Estimates from a network trained on simulations for possibly hypothetical materials (not calculations)

We ran ML-r2SCAN+rVV10 on WSe2(0001) with a Pt(111) overlayer, lattice match 2 (remark: this method failed a lab check) and found that its W_sep is 0.99 J/m2.